According to ML-r²SCAN, AuBi₂Ir₅ (Pmma) has a colour CIELAB (L*) of 82.0. At the ML-r²SCAN level, scandium dodecaboride (Pnnm) shows a colour CIELAB (L*) of 62.5. At the ML-r²SCAN level, Pt7Zn3 (C2/m) shows a colour CIELAB (L*) of 83.8. At the ML-r²SCAN level, As₄Pd₃RhSr₂ (P-4m2) shows a colour CIELAB (L*) of 75.6. At the ML-r²SCAN level, Al₄CoNd (Cmcm) shows a colour CIELAB (L*) of 78.4. At the ML-r²SCAN level, Au₂GeSe₄V₂ (P3m1) shows a colour CIELAB (L*) of 70.8. According to ML-r²SCAN, AlLa₆Pt₂ (Immm) has a colour CIELAB (L*) of 82.6. According to ML-r²SCAN, CaNi₆Si₄ (P-6m2) has a colour CIELAB (L*) of 75.6.